ML estimates (not first-principles results).

amorphous Si88Zn12 oxide / ML-r2SCAN meta-GGA (remark: a learned potential made the glass) / low-frequency dielectric constant 4.40
glassy Hf₀.₅₆Si₀.₂₇Al₀.₁₇O₁.₃₇N₀.₃₆ / ML-r2SCAN meta-GGA (remark: a learned potential made the glass) / low-frequency dielectric constant 14.2
amorphous B70Na18Al12 oxide / ML-r2SCAN meta-GGA (remark: a learned potential made the glass) / low-frequency dielectric constant 4.86
glassy GeO₂–Al₂O₃ (93.6 mol% GeO₂, 6.4 mol% Al₂O₃) / ML-r2SCAN meta-GGA (remark: a learned potential made the glass) / low-frequency dielectric constant 5.89
amorphous H25Si49C26 at 1.766 g/cm³ / ML-r2SCAN meta-GGA (remark: a learned potential made the glass) / low-frequency dielectric constant 8.3
glassy SrO–B₂O₃ (95.8 mol% SrO, 4.2 mol% B₂O₃) / ML-r2SCAN meta-GGA (remark: a learned potential made the glass) / low-frequency dielectric constant 13.3
glassy Ti₆₀Si₁₀Te₁₅Se₁₅ (at.%) / ML-r2SCAN meta-GGA (remark: a learned potential made the glass) / low-frequency dielectric constant 17.2
amorphous Zr38Mg37La16Si9 oxide / ML-r2SCAN meta-GGA (remark: a learned potential made the glass) / low-frequency dielectric constant 17.9
amorphous Cu50Ti50 oxide / ML-r2SCAN meta-GGA (remark: a learned potential made the glass) / low-frequency dielectric constant 23.9
amorphous As29Si19Te36Se16 / ML-r2SCAN meta-GGA (remark: a learned potential made the glass) / low-frequency dielectric constant 12.4
glassy Si₀.₅₁B₀.₄₉O₁.₂₁N₀.₃₆ / ML-r2SCAN meta-GGA (remark: a learned potential made the glass) / low-frequency dielectric constant 4.21
glassy As₇₂S₂₈ (at.%) / ML-r2SCAN meta-GGA (remark: a learned potential made the glass) / low-frequency dielectric constant 11.9
glassy Ta₂O₅–TiO₂ (70.9 mol% Ta₂O₅, 29.1 mol% TiO₂) / ML-r2SCAN meta-GGA (remark: a learned potential made the glass) / low-frequency dielectric constant 20.6
glassy SiO₂–TiO₂–P₂O₅ (82.1 mol% SiO₂, 12.6 mol% TiO₂, 5.3 mol% P₂O₅) / ML-r2SCAN meta-GGA (remark: a learned potential made the glass) / low-frequency dielectric constant 4.51
glassy La₂O₃–HfO₂–TiO₂ (33.3 mol% La₂O₃, 38.7 mol% HfO₂, 28 mol% TiO₂) / ML-r2SCAN meta-GGA (remark: a learned potential made the glass) / low-frequency dielectric constant 23.1
glassy TiO₂–BaO (71 mol% TiO₂, 29 mol% BaO) / ML-r2SCAN meta-GGA (remark: a learned potential made the glass) / low-frequency dielectric constant 21.1
amorphous Bi51B34Zr10Fe5 oxynitride with 74% N / ML-r2SCAN meta-GGA (remark: a learned potential made the glass) / low-frequency dielectric constant 22.7
amorphous Mo58La27Al15 oxynitride with 50% N / ML-r2SCAN meta-GGA (remark: a learned potential made the glass) / low-frequency dielectric constant 21.5
glassy Si₀.₈₇La₀.₁₃O₁.₅N₀.₂₉ / ML-r2SCAN meta-GGA (remark: a learned potential made the glass) / low-frequency dielectric constant 6.87
amorphous Mg64Ni36 oxynitride with 36% N / ML-r2SCAN meta-GGA (remark: a learned potential made the glass) / low-frequency dielectric constant 12.6
amorphous Zr55Ti16Hf17Al12 oxide / ML-r2SCAN meta-GGA (remark: a learned potential made the glass) / low-frequency dielectric constant 21.7
amorphous Zn67La19Fe14 oxide / ML-r2SCAN meta-GGA (remark: a learned potential made the glass) / low-frequency dielectric constant 16.2
glassy In₂O₃–WO₃–Ga₂O₃–Al₂O₃ (54.9 mol% In₂O₃, 36.1 mol% WO₃, 6.6 mol% Ga₂O₃, 2.5 mol% Al₂O₃) / ML-r2SCAN meta-GGA (remark: a learned potential made the glass) / low-frequency dielectric constant 15.7
amorphous Si28Ag21S51 / ML-r2SCAN meta-GGA (remark: a learned potential made the glass) / low-frequency dielectric constant 10.1
glassy HfO₂–Lu₂O₃–SiO₂ (65.9 mol% HfO₂, 11.7 mol% Lu₂O₃, 22.3 mol% SiO₂) / ML-r2SCAN meta-GGA (remark: a learned potential made the glass) / low-frequency dielectric constant 14.3
glassy SnO₂–Ga₂O₃–ZnO (64.8 mol% SnO₂, 13.6 mol% Ga₂O₃, 21.6 mol% ZnO) / ML-r2SCAN meta-GGA (remark: a learned potential made the glass) / low-frequency dielectric constant 14.0
glassy La₂O₃–TiO₂–ZrO₂–Sc₂O₃ (28.5 mol% La₂O₃, 37.5 mol% TiO₂, 23.6 mol% ZrO₂, 10.4 mol% Sc₂O₃) / ML-r2SCAN meta-GGA (remark: a learned potential made the glass) / low-frequency dielectric constant 23.9
amorphous Ge61Ta39 oxide / ML-r2SCAN meta-GGA (remark: a learned potential made the glass) / low-frequency dielectric constant 10.1
glassy SiO₂–Sc₂O₃ (81 mol% SiO₂, 19 mol% Sc₂O₃) / ML-r2SCAN meta-GGA (remark: a learned potential made the glass) / low-frequency dielectric constant 6.96
glassy MgO–GeO₂–In₂O₃–SnO₂ (69.8 mol% MgO, 14.8 mol% GeO₂, 5.8 mol% In₂O₃, 9.5 mol% SnO₂) / ML-r2SCAN meta-GGA (remark: a learned potential made the glass) / low-frequency dielectric constant 11.4
glassy Ta₂O₅–HfO₂–ZrO₂ (30.7 mol% Ta₂O₅, 53.6 mol% HfO₂, 15.7 mol% ZrO₂) / ML-r2SCAN meta-GGA (remark: a learned potential made the glass) / low-frequency dielectric constant 19.1
amorphous C67Al18B15 oxynitride with 74% N / ML-r2SCAN meta-GGA (remark: a learned potential made the glass) / low-frequency dielectric constant 8.3